Q: What does ML-r2SCAN+U give for Ni$_{29}$Ir$_{2}$O$_{32}$ (10$\bar{1}$1) (R$\bar{3}$m) (from the bulk band edges)?
A: The VBM depth below vacuum is 4.59 eV.

Task: estimate the ML-hybrid DFT (HSE06) result for SnSb$_{2}$ (110) (I4$_{1}$22) (from the bulk band edges).
Answer: VBM depth below vacuum 4.70 eV

Q: What does ML-hybrid DFT (HSE06) give for the (010) surface of NaScP2O7 (P21/c) (from the bulk band edges)?
A: The VBM depth below vacuum is 8.49 eV.

Q: What does ML-DFT (r2SCAN) give for Zr$_{3}$Nb$_{3}$O$_{3}$N$_{7}$ (010) (Cm) (from the bulk band edges)?
A: The VBM depth below vacuum is 5.34 eV.

Task: estimate the ML-DFT (r2SCAN) result for the (11-20) surface of Na3NSeO3 (R3c) (from the bulk band edges).
Answer: VBM depth below vacuum 4.56 eV

Q: What does ML-hybrid DFT (HSE06) give for the (100) surface of Zn3TeO6 (C2) (from the bulk band edges)?
A: The VBM depth below vacuum is 7.57 eV.

Task: estimate the ML-r2SCAN+rVV10 result for RbGaCl$_{4}$ (100) (Pnma) (from the bulk band edges).
Answer: VBM depth below vacuum 7.53 eV

Q: What does ML-r2SCAN+rVV10 give for the (103) surface of SrSn4Te5 (Immm) (from the bulk band edges)?
A: The VBM depth below vacuum is 3.97 eV.

Q: What does ML-DFT (r2SCAN) give for the (110) surface of AgInO(WO4) (C2/c) (from the bulk band edges)?
A: The VBM depth below vacuum is 6.57 eV.

Task: estimate the ML-DFT (r2SCAN) result for the (001) surface of CaTa2O6 (P42/mnm) (from the bulk band edges).
Answer: VBM depth below vacuum 5.43 eV

Q: What does ML-r2SCAN+rVV10 give for K$_{3}$Cr$_{2}$P$_{3}$S$_{12}$ (001) (P2$_{1}$/c) (from the bulk band edges)?
A: The VBM depth below vacuum is 5.40 eV.

Task: estimate the ML-hybrid DFT (HSE06) result for the (001) surface of CuHgOCl (Immm) (from the bulk band edges).
Answer: VBM depth below vacuum 6.26 eV

Task: estimate the ML-DFT (r2SCAN) result for AgGaSeS (010) (Cc) (from the bulk band edges).
Answer: VBM depth below vacuum 5.80 eV

Q: What does ML-hybrid DFT (HSE06) give for olivine-type Ca$_{2}$SnS$_{4}$ (010) (from the bulk band edges)?
A: The VBM depth below vacuum is 6.44 eV.

Task: estimate the ML-r2SCAN+U result for the (100) surface of BaPAs2O8 (P21/c) (from the bulk band edges).
Answer: VBM depth below vacuum 7.55 eV

Q: What does ML-hybrid DFT (HSE06) give for ZnSbF$_{5}$ (100) (C2/c) (from the bulk band edges)?
A: The VBM depth below vacuum is 8.27 eV.